Output of a DFT surrogate for real and hypothetical materials (not calculations).

Within ML-r2SCAN+rVV10, ordered AlAgTe0.25Se0.25S1.5 (P21/m) (for T = 300 K) is found to have a median free path of the heat carriers of 6.0 nm.